# A fitted model's guesses for possibly hypothetical materials (not first-principles results)

formula  space group  theory  static relative permittivity
SrLu2ZnGa2As2O5  Pmn21  ML-DFT-r2SCAN  16.4
Sr₄GeSiB₄O₁₄  P4̄, no. 81  ML-DFT-r2SCAN  9.0
Ca2NbP3  Cmc21  ML-DFT-r2SCAN  13.7
LaHo₄IO₇  P2₁/m, no. 11  ML-DFT-HSE06  16.3
mercury zinc fluoride (HgZnF₄)  I4₁/a, no. 88  ML-DFT-r2SCAN  13.3
barium zinc vanadium oxide (Ba₃ZnV₂O₉)  P2/c, no. 13  ML-DFT-r2SCAN  15.7
ZnV₂O₂F₈  C2/m, no. 12  ML-r2SCAN and r2SCAN+rVV10  5.69
LaNbO4  P21/c  ML-DFT-r2SCAN  47.3
BaAlSiO₄F  P2₁/c, no. 14  ML-DFT-PBEsol  8.7
magnesium mercury telluride (Mg₃HgTe₄)  P4̄3m, no. 215  ML-r2SCAN and r2SCAN+rVV10  9.9
Ag₅(PO₄)Te  P4/nmm, no. 129  ML-DFT-r2SCAN  13.5
lithium calcium lanthanum hydride (Li₂Ca₅La₃H₂₁)  P4/mmm, no. 123  ML-DFT-r2SCAN  13.9